Estimated by a model fitted to DFT

Calculations on CoAl(110) on Ca-ended CaSnO3(010) (orthorhombic perovskite structure) with ML-estimated r2SCAN+rVV10 (remark: this method failed a lab check: a work of adhesion's change between two substrates) yield a work of separation of 1.15 J/m². With ML-estimated r2SCAN+rVV10, we obtain for a Nb3Sn(100) (Pm-3n)/HfSi(210) (Pnma) stack a work of separation of 3.61 J/m². Calculations on a Co(10-10) (P63/mmc)/LaOCl(001) (P4/nmm) stack with ML-estimated r2SCAN+rVV10 (remark: this method failed a lab check: work of separation) yield a work of separation of 0.61 J/m². Calculations on a NbIr3(100) (Pm-3m)/Ti2GaC(0001) (P63/mmc) stack with ML-estimated r2SCAN+rVV10 yield a work of separation of 6.49 J/m².